{"formula": "Na2BaSi2O6", "sg": "P21", "xc": "ML-hybrid DFT (HSE06)", "predicted band gap [eV]": 5.98}
{"formula": "RaCa6Ta4Si3O23", "sg": "C2/c, no. 15", "xc": "ML-DFT (r2SCAN)", "static permittivity": 24.8}
{"formula": "CdGa2S4", "sg": "Fd-3m, no. 227", "xc": "ML-r2SCAN, quasi-harmonic to first order", "mean linear thermal expansion at 300 K by r2SCAN [10⁻⁶/K]": 10.1}
{"formula": "HfTeN(101) slab", "sg": "C2/m, no. 12", "xc": "ML-DFT (r2SCAN)", "work function [eV]": 4.87}